Estimates for ideal, clean interfaces

Task: estimate the ML-r2SCAN+rVV10 result for Sb (0001)/TaN-terminated TaN (10−11) (tungsten carbide structure) (remark: this method has passed no lab check, and failed one on pairs that react).
Answer: separation work 1.47 J m-2

Q: What does ML-r2SCAN+rVV10 give for BaS3 (100)/MoO3 (100)?
A: The ideal work of separation (W_sep) is 0.38 J m-2.

Task: estimate the ML-r2SCAN+rVV10 result for Nb (111)/YB4 (100).
Answer: ideal work of separation (W_sep) 3.05 J m-2

Q: What does ML-r2SCAN+rVV10 give for Ag (001)/TiO2 (110) (brookite structure) (remark: this method failed a lab check: a work of adhesion's change between two substrates)?
A: The separation work is 0.77 J m-2.